## SrZr0.25Sn0.75O3/Ba0.5Ca0.5Hf0.75Ge0.25O3 heterojunction, coherently strained to (001)-oriented BaSn0.5Ti0.5O3
an ML model of a dielectric-dependent hybrid + SOC results
remark: this method failed a lab check
valence band offset Ev(SrZr0.25Sn0.75O3) − Ev(Ba0.5Ca0.5Hf0.75Ge0.25O3): -0.20 eV

## MgYGaO4 (P4_122, #91)
ML-r2SCAN+U and HSE06 results
high-frequency dielectric constant: 3.40